- Sc2SnSe4 in Fd-3m, tellurium on the selenium site, in the growth that favours it most: ML-r2SCAN+rVV10 with HSE06 band edges (remark: further charges may be stable) formation energy with Fermi level at valence band top (charge 0) 0.28 eV
- Al2InGaCo2Sb6 in Cc, antimony on the aluminum site, in the growth that favours it most: ML-r2SCAN+rVV10 with HSE06 band edges (remark: further charges may be stable) formation energy with Fermi level at valence band top (charge 0) 1.43 eV
- Gd4SnO8 in Pnma, vacant gadolinium site, in the growth that favours it most: ML-r2SCAN with HSE06 band edges (remark: further charges may be stable) formation energy with Fermi level at valence band top (charge 0) 5.47 eV
- Mo2SeS3 in P3m1, boron on the molybdenum site, in the growth that favours it most: ML-r2SCAN+rVV10 with HSE06 band edges (remark: further charges may be stable) formation energy with Fermi level at valence band top (charge 0) 2.31 eV
- Mg2Zn2O2SeS in P3m1, vacant selenium site, in the growth that favours it most: ML-r2SCAN with HSE06 band edges (remark: further charges may be stable) formation energy with Fermi level at valence band top (charge 0) 1.43 eV
- MgCd2ZnSe4 in I-4, Ni on Mg's site, in the growth that favours it most: ML-r2SCAN+rVV10 with HSE06 band edges (remark: further charges may be stable) formation energy with Fermi level at valence band top (charge 0) 0.52 eV
- Li3BS3 in Pnma, La on S's site, in the growth that favours it most: ML-r2SCAN with HSE06 band edges (remark: further charges may be stable) formation energy with Fermi level at valence band top (charge 0) 5.22 eV
- In3GaP4 in P-43m, oxygen on the phosphorus site, in the growth that favours it most: ML-r2SCAN with HSE06 band edges (remark: further charges may be stable) formation energy with Fermi level at valence band top (charge 0) 2.05 eV